Estimates, from a fitted model

# ML-estimated shear modulus G [GPa]; ML-estimated θ_D [K]; ML-estimated total thermal conductivity [W m⁻¹ K⁻¹]
Mg2Si0.3675Ge0.1225Sn0.5Bi0.01 (Fm-3m, no. 225), 39.1 420 2.92
F10KSb3, 11.7 210 0.89
TiVCo, 68 420 16.3
MgPt5Re (P4/mmm, no. 123), 102 290 24.8
As3Cd2PSi2, 34.7 290 3.60
La7Zn3, 15.5 160 7.2
Pt2Sb2ZnZr (F-43m, no. 216), 46.7 250 2.30
Co8La3NdP8, 68 400 11.5
CaSnTe3, 12.4 160 0.71
O10Si2TiZn4, 44.5 470 2.49
Nb1.17Mn1.83, 87 400 7.6
F19Mn3Na3Te2Tl2, 15.8 250 0.75
Ir3NZr, 136 310 16.9
BrGaO, 18.5 230 4.62
N2STi2, 89 610 8.6
MgCa2, 13.9 290 66
Al2Sn, 25.3 290 69
Ga2Sb7Sr5, 23.3 220 1.15
EuO9P3, 34.0 400 3.69
Mg2NBr, 54 450 4.70
O6SiSr2Ti, 119 600 6.3
Co2Mn3O16RbV3, 38.2 410 2.54
Cu0.73Co2.27O4, 55 430 8.2
Hf2Na2O7Sn, 72 470 2.28